Properties predicted by machine learning.

crystal  functional  remark  mass density ρ_m [g/cm3]
amorphous silicon tungsten oxide (Si$_{0.88}$W$_{0.12}$O$_{2.12}$)  ML-r²SCAN+rVV10  a learned potential made the glass  2.79
glassy Al18Lu7.5Mg7.8Ta5.9O60.8  ML-r²SCAN+rVV10  a learned potential made the glass  5.57